Estimates only: a machine-learned model predicted what each named method would give, and no value below is a calculation or measurement. Some random noise has been added.

At the ML-r2SCAN+rVV10 level, the relaxed work of separation (impurity left on the energetically preferred surface) for Bi(0001) on LaB6(111) (calcium hexaboride structure) with a sheet density of 6.7e14 O atoms per cm² where the two meet (remark: this method has passed no lab check, and failed one on pairs that react) is about 0.53 J/m².
The ML-r2SCAN value of the relaxed separation work for an interface holding 5.0 atoms/nm² of Si between Tl(0001) and Ti-ended Ti2AlN(0001) (211 MAX structure) (remark: not checked against measurements) is 1.5 J/m2.
The predicted impurity-modified work of separation for Al(001) on Ga2O3(010) (β-gallia structure) with C at a coverage of 1.50 ML between them (remark: not checked against measurements), using ML-r2SCAN, is about 1.5 J/m².
Within the ML-r2SCAN+rVV10 approximation, the relaxed film-substrate work of separation for the In(101)/MgF2(110) (rutile structure) interface after the addition of 11.1 B atoms per square nanometre (remark: this method failed a lab check: a work of adhesion's change between two substrates) takes the value 0.3 J/m2.
The ML-r2SCAN+rVV10 result for the relaxed work of adhesion of the Sb(0001)/MnP-type NiSi(111) stack with H at 7.0 atoms per nm² between the layers (remark: this method has passed no lab check, and failed one on pairs that react) is 0.7 J/m2.
In the ML-r2SCAN+rVV10 description of the interface between NiAl(110) and FeB-type TiB(101) containing Cl at an areal density of 5.8 nm^-2 (remark: this method has passed no lab check, and failed one on pairs that react), the relaxed adhesion energy (work per area to split the interface, minimized over which surface keeps the impurity) is 0.43 J/m2.
Note that the ML-r2SCAN relaxed work of adhesion for TiN(001) in contact with Al-ended V2AlC(0001) (211 MAX structure) across an interface containing 9.3e14 Ti atoms per square centimetre (remark: not checked against measurements) is 2.9 J/m2.
Checked the ML-r2SCAN+rVV10 separation energy per unit area (after relaxation, impurity kept on the side that minimizes the energy) for Ni(001) deposited over C at 0.62 monolayer coverage on rock salt-type MgO(001) (remark: this method failed a lab check: a work of adhesion's change between two substrates) and got 0.6 J/m2.
Within ML-r2SCAN+rVV10, the work of adhesion (energy per area to part the interface into relaxed surfaces, leaving the impurity where the energy is lower) for the Ru(0001)/MgO(110) (rock salt structure) interface after the addition of 7.2e14 F atoms per square centimetre (remark: this method failed a lab check: a work of adhesion's change between two substrates) comes to 2.52 J/m².
Next is a film of Sn(100) on TaC(001) (rock salt structure) with F at 0.83 monolayer coverage at the interface (remark: this method has passed no lab check, and failed one on pairs that react), where ML-r2SCAN+rVV10 puts the film-substrate work of separation (including relaxation, with the impurity remaining on the surface where it is more stable) at 0.8 J/m².
Result for Ga(010)/FeB-type TiSi(001) with C impurities at 1.1e15 cm⁻² between film and substrate (remark: not checked against measurements), ML-r2SCAN level, work of separation after relaxation: 1.2 J/m².
Q: What is the ML-r2SCAN+rVV10 relaxed adhesion energy (work per area to split the interface, minimized over which surface keeps the impurity) for Rh(111) in contact with MgF2(101) (rutile structure) across an interface containing 2/3 ML of H (remark: this method failed a lab check: a work of adhesion's change between two substrates)? A: 0.5 J/m².
With exchange and correlation described by ML-r2SCAN+rVV10, the work of separation for Au(001) on TiSi(110) (FeB structure) with Zr at a dose of 9.9e14 cm^-2 trapped beneath the film (remark: this method has passed no lab check, and failed one on pairs that react) is 3.5 J/m².
